the polar orthorhombic hafnia-type ZrO2(110)/Zr(0001) interface was studied in ML-r2SCAN+rVV10 with HSE06 band edges, where its electron injection barrier equals 1.11 eV.

amorphous La55Si21Hf15Ti9 oxide was studied in ML-r2SCAN with HSE06's shift (remark: a learned potential made the glass; this method failed a lab check), where its predicted Tauc gap energy E_T equals 4.85 eV.

Within ML-HSE06, the point defect V_{H} in Ca2(SO4)(OH)2 (C2/c) (remark: further charges may be stable) is found to have an E(-1/0) - E_VBM of 2.06 eV.

Within ML-r²SCAN, ScCuB2Se4 (P222_1) is found to have a G of 33.6 GPa.

Within ML-HSE06+D3, K2RbBi3Se6 (P1) is found to have an E_f of -0.82 eV/atom.

The (100) surface of AlV7GaW2 (Amm2) was studied in ML-PBEsol, where its γ_surf equals 2.67 J/m^2.

Within ML-r2SCAN and r2SCAN+rVV10, Ba2HoInTe5 (Fddd) is found to have a static relative permittivity of 15.8.

Zn3In2Co2 (C2/m) was studied in ML-r²SCAN, where its E_f equals 0.07 eV/atom.

Within ML-HSE06, glassy Ti26.1Si7.6Sr1O58.7N6.5 (remark: a learned potential made the glass) is found to have a predicted band gap (tail states included) of 3.41 eV.

Within ML-r²SCAN, the (10-11) surface of ScHf5N5 (R3m) is found to have an adsorption energy E_ads of O at the r2SCAN level of -3.72 eV.

A dilute Ni solute in Mg (P63/mmc) was studied in ML-r²SCAN, where its E_sol relative to the pure solute element equals 0.39 eV.

Within ML-r²SCAN, ErAuZn (Pnma) is found to have a bulk modulus B of 99 GPa.